Crystal, Space group, Theory, Result
RhFe₂Ba₃O₉, P4/mmm, ML-r²SCAN+U, unscreened plasma frequency 1.86 eV
Ru₂Mg, P6₃/mmc, ML-r²SCAN, unscreened plasma frequency 5.05 eV
Pt₁₁Ge₆, C222, "ML-r²SCAN, from the Fermi surface", average plasma frequency 3.34 eV
SnAu₂Mg₈, Imm2, ML-r²SCAN, unscreened plasma frequency 4.89 eV
Dy7Mn3Te2Ru2Pb, C222, ML-r²SCAN, unscreened plasma frequency 1.66 eV
Rh₃Ni₁₀Ga₆, P6₃/mmc, ML-r²SCAN, unscreened plasma frequency 2.72 eV
PdMn₃P₂, Pmc2₁, ML-r²SCAN, unscreened plasma frequency 1.46 eV
NbIr₄Se₁₀, R3m, ML-r²SCAN+rVV10, unscreened plasma frequency 1.50 eV
Sn₄Co₆Ge₃As₂, Cm, ML-r²SCAN, unscreened plasma frequency 3.10 eV
TiAuZnGa, C2/m, ML-r²SCAN, unscreened plasma frequency 3.55 eV
Rh₂ThSi₂, I4/mmm, ML-r²SCAN, unscreened plasma frequency 4.06 eV
RuNi₂Ba₂, C2/c, ML-r²SCAN, unscreened plasma frequency 2.26 eV
Nb₁₀Ge₆P, P3̄1m, ML-r²SCAN, unscreened plasma frequency 3.15 eV
Ti2NbFe3, P4/mmm, ML-r²SCAN, unscreened plasma frequency 4.37 eV
Ir3Ge2P2, P21/c, ML-r²SCAN, unscreened plasma frequency 2.88 eV
Zn₆CuIrSr₂, Pmm2, ML-r²SCAN, unscreened plasma frequency 4.00 eV